Estimated by a model fitted to DFT

ML-HSE06 gives F on Si's site next to interstitial Li in diamond cubic Si in Fd-3m a E_B (neutral) of 1.56 eV.
ML-estimated HSE06 gives Ga occupying one Al site directly beside one Fe atom in an interstitial position in θ-Al2O3 in C2/m a pair binding energy at total charge +2 of 0.02 eV.
surrogate HSE06 gives sodium substituting for silicon next to a scandium atom occupying a silicon site in α-quartz SiO2 in P3221 (remark: shallow levels aren't counted) a transition level below conduction band (-1/-2) of 4.84 eV.
ML-estimated HSE06 gives a fluorine atom occupying an oxygen site next to a Li_i interstitial in rock-salt MgO a fixed-charge binding energy (q = +2) of -0.48 eV.
estimated HSE06 predicts that P on the Si site next to interstitial Mn in 3C-SiC in F-43m has a binding energy of the pair in charge state +2 of -0.3 eV.
ML-HSE06 gives Si at a site normally held by Hf and Br at a site normally held by O side by side in monoclinic HfO2 a fixed-charge binding energy (q = -1) of 1.66 eV.
estimated r2SCAN predicts that Pd interstitial carrying total charge +1 in ZrO2 (monoclinic) has a migration barrier of 2.72 eV.
ML-estimated HSE06 gives a complex of Mg on the W sublattice and the O-on-Se substitution at nearest-neighbour separation in 2H-WSe2 a binding energy (attraction positive) for Mg_W(-3) + O_Se(0) → Mg_W–O_Se(-3) of 0.59 eV.
estimated HSE06 gives the nearest-neighbour configuration of one Y atom in place of a host Zr atom and one Na atom in place of a host Zr atom in HfZrO4 in Pc (an ordered alloy) (remark: shallow levels aren't counted) a transition level above valence band (0/-1) of 0.96 eV.
surrogate HSE06 gives K substituting for Al paired with O on the As site in zinc-blende AlAs an energy lowering upon pairing, K_Al(0) + O_As(+1) → K_Al–O_As(+1) of 1.93 eV.
ML-predicted HSE06 predicts that a nearest-neighbor pair of a Co interstitial and C in place of one O atom in cubic Sc2O3 in Ia-3 has a binding energy (positive if they attract) (C_O(+2) + Co_i(+1) → C_O–Co_i(+3)) of 0.68 eV.
ML-HSE06 predicts that interstitial manganese beside carbon in place of one oxygen atom in bixbyite In2O3 in Ia-3 (remark: shallow levels aren't counted) has a transition level above valence band (+3/+2) of 2.06 eV.
ML-predicted HSE06 gives a Ca_In substitution beside an Al_Ga substitution in CuAu-I ordered InGaAs2 in P-4m2 (an ordered alloy) a binding energy (positive if they attract) (between neutral defects) of -0.07 eV.
estimated HSE06 gives a complex of Si on the Ca sublattice and one Hf atom in place of a host Ca atom at nearest-neighbour separation in fluorite CaF2 (remark: shallow levels aren't counted) a transition level above valence band (+4/+2) of 5.74 eV.
estimated HSE06 predicts that I replacing a N atom paired with a Sc_Al substitution in w-AlN has a fixed-charge binding energy for I_N(+2) + Sc_Al(0) → I_N–Sc_Al(+2) of 0.24 eV.
ML-HSE06 predicts that a Sc_Ga substitution beside K on the Ga site in wurtzite GaN in P63mc has a stabilization energy of the pair in K_Ga(-1) + Sc_Ga(0) → K_Ga–Sc_Ga(-1) of 0.13 eV.